{"formula": "Ag2Rb4AsP", "sg": "Amm2", "xc": "ML-r2SCAN+rVV10", "m_h [m_e]": 3.02}
{"formula": "TlCs3Br6", "sg": "P21/c", "xc": "ML-r2SCAN+rVV10", "m_h [m_e]": 7.6}
{"formula": "TaAg3S4", "sg": "C2/c", "xc": "ML-r2SCAN", "m_h [m_e]": 1.03}
{"formula": "Re3Na2K4Br6Cl12", "sg": "P-1", "xc": "ML-r2SCAN+rVV10", "m_h [m_e]": 7.7}
{"formula": "SnVO5H", "sg": "P-1", "xc": "ML-r2SCAN", "m_h [m_e]": 3.8}
{"formula": "Na14Li5TiHg7Br28Cl8", "sg": "P-1", "xc": "ML-r2SCAN+U+rVV10", "m_h [m_e]": 15.8}
{"formula": "TiCs2Te3", "sg": "C2/m", "xc": "ML-r2SCAN+rVV10", "m_h [m_e]": 1.42}
{"formula": "Sn3Be3Cd4O12Te", "sg": "P-43n", "xc": "ML-r2SCAN", "m_h [m_e]": 11.0}
{"formula": "Sr4MgO5", "sg": "I4/mmm", "xc": "ML-r2SCAN", "m_h [m_e]": 1.60}
{"formula": "hafnium oxide phosphate", "sg": "C2/m", "xc": "ML-r2SCAN", "m_h [m_e]": 4.1}
{"formula": "NiLa4O7", "sg": "C2/m", "xc": "ML-r2SCAN", "m_h [m_e]": 2.26}
{"formula": "ScKCs2F6", "sg": "Fm-3m", "xc": "ML-r2SCAN+rVV10", "m_h [m_e]": 12.1}
{"formula": "C14H14BrNO3", "sg": "P-1", "xc": "ML-r2SCAN+rVV10", "m_h [m_e]": 9.7}
{"formula": "BeK2Cl4", "sg": "P21/m", "xc": "ML-r2SCAN+rVV10", "m_h [m_e]": 2.38}
{"formula": "Ba4Ra2TaNb2Rh3O18", "sg": "P63/mmc", "xc": "ML-r2SCAN", "m_h [m_e]": 4.4}
{"formula": "Sm2BaSeO8", "sg": "P1", "xc": "ML-r2SCAN+U", "m_h [m_e]": 4.7}